# Values estimated by a neural network for possibly hypothetical materials

According to ML-PBEsol, the (110) Ru3Al7 surface (Im-3m, no. 229) has a WF of 4.37 eV. At the ML-r²SCAN+rVV10 level, C24H26N2O2Si2 (P-1, no. 2) shows an average electron effective mass of 5.9 m0. According to ML-HSE06, KCr10TeN3O24 (P2_1/m, no. 11) has a high-frequency dielectric constant of 4.23. According to ML-r²SCAN, SrLaZn4AgIr4 (P3, no. 143) has a Drude plasma energy ħΩ_p of 2.72 eV.